Crystal & Space group & Case & Functional & Electron work function [eV] \\
\hline
tetragonal Ti$_3$Pd & I4/mmm & (112)-oriented surface & ML-r2SCAN meta-GGA & 4.16 \\